Formula, Space group, Functional, C66 [GPa]
Ta2TiC2O10, P1, ML-r2SCAN+rVV10 and r2SCAN, 46.5
RuBiAsO₆, C2, ML-r2SCAN+U, 81.8
Nb2VPt, Ama2, ML-r2SCAN, 78.6
Ag₂Ga₃, I4/mmm, ML-r2SCAN, 20.9
ordered CsNi₂Mo₁.₅W₁.₅O₁₂, P1, ML-r2SCAN+U+rVV10, 27.8
AuTa₂Ti, Ama2, ML-r2SCAN, 72.4
Zn₄RuLa₅, P4/mmm, ML-r2SCAN, 29.4
Sn₄RuPd₃Ca₂, P-4m2, ML-r2SCAN, 32.1
Sc2GaSn, P21/m, ML-r2SCAN, 51.0
Co₄Au₄Ba₃, Immm, ML-r2SCAN, 24.3
CaY4Au5, P4/mmm, ML-r2SCAN, 33.6
SbRuTe4, P21/c, ML-r2SCAN, 44.7
NYGe3, I4mm, ML-r2SCAN, 46.1
RhMgSi, Pnma, ML-r2SCAN, 57.1
SnRb₄Te₄, P-1, ML-r2SCAN, 5.1
Bi₄SrS₇, Cm, ML-r2SCAN+rVV10, 23.6